Provenance: each value below was estimated by a machine-learned model emulating the named method, and none was calculated or measured. Some random noise has been added.

Turning to interstitial N next to interstitial Ni in zinc-blende SiGe (F-43m, an ordered alloy), the ML-HSE06 hybrid DFT binding energy (positive if they attract) (between neutral defects) amounts to about 2.01 eV.
ML-HSE06 hybrid DFT | the vacancy-dopant cluster S2Ga2V in α-Ge (remark: all defects neutral) | total cluster binding energy | 5.8 eV
In ML-HSE06 hybrid DFT, the pair binding energy (neutral defects, positive if bound) associated with the Ni_{Si}-Sb_{Si} complex in Si is 1.56 eV.
We report the ML-HSE06 hybrid DFT trapping energy (energy released when the neutral cluster binds one more neutral interstitial) for Si-I containing an interstitial platinum atom attached to the vacancy-dopant cluster Sb4V as about 1.7 eV.
Within the ML-HSE06 hybrid DFT approximation, the stepwise interstitial binding energy for the vacancy-dopant cluster GaV in diamond cubic Si (Fd-3m) with the Mn_i defect attached (remark: all defects neutral) takes the value 2.8 eV.
ML-HSE06 hybrid DFT | Mo on Si's site next to interstitial Nb in diamond cubic Si (Fd-3m) | binding energy E_b (isolated defects minus complex) for neutral defects | 2.35 eV
Entry for a complex of a S dopant on a Si site and interstitial Ta (S_Si–Taᵢ) in zincblende Si₀.₅Ge₀.₅ (ordered alloy): ML-HSE06 hybrid DFT pairing energy (energy cost of separating the pair) for neutral pair from neutral constituents = about 1.2 eV.
Result for a defect pair of a chromium-for-germanium substitution and a silicon vacancy (Cr_Ge–V_Si) in zinc blende Si₀.₅Ge₀.₅ (F-43m, an ordered alloy), ML-HSE06 hybrid DFT level, Eb for neutral defects (positive if bound): about 1.9 eV.
For the defect in diamond-cubic Ge (Fd-3m) made by adding one molybdenum atom in an interstitial position to a vacancy decorated with four Be on adjacent substitutional sites (remark: all defects neutral), we find the ML-HSE06 hybrid DFT binding energy of the added interstitial to be about 1.1 eV.
The ML-HSE06 hybrid DFT prediction for the capture energy (drop in energy on adding one neutral interstitial to the neutral cluster) of carbon at an interstitial site bound to the dopant-decorated vacancy B2V in diamond-cubic germanium (Fd-3m) is 4.1 eV.
Based on ML-HSE06 hybrid DFT, the binding energy of the complex for neutral pair from neutral constituents (energy released on pairing) for Br on Si's site next to interstitial F in zinc-blende SiGe (F-43m, an ordered alloy) is estimated at 2.0 eV.
For the complex binding energy (neutral pair from neutral constituents, positive = bound) of a tin atom occupying a germanium lattice site complexed with a vacant germanium site in zinc-blende SiGe (alloy with ordered site occupancy), ML-HSE06 hybrid DFT yields 1.2 eV.
The predicted binding energy Eb for neutral pair from neutral constituents (isolated defects minus complex) for a niobium substitutional next to a tantalum substitutional in Si, using ML-HSE06 hybrid DFT, is 2.7 eV.
Result for an interstitial titanium atom attached to a vacant site bordered by four Sn in substitutional positions in diamond cubic Si (Fd-3m), ML-HSE06 hybrid DFT level, neutral-interstitial binding energy: 1.6 eV.
When the InV complex in diamond cubic Si (Fd-3m) after capturing one sodium atom in an interstitial position is treated with ML-HSE06 hybrid DFT, the neutral-interstitial binding energy is 2.1 eV.
[ML-HSE06 hybrid DFT] The binding energy (positive if they attract) (between neutral defects) for a nitrogen interstitial defect neighboring a tungsten interstitial defect in zinc-blende Si0.5Ge0.5 (chemically ordered alloy) is 1.1 eV.
Within the ML-HSE06 hybrid DFT approximation, the incremental interstitial binding energy for an extra titanium atom between lattice sites held at a vacancy decorated with one Se on adjacent substitutional sites in diamond-cubic Ge (Fd-3m, cubic) (remark: all defects neutral) takes the value about 2.83 eV.
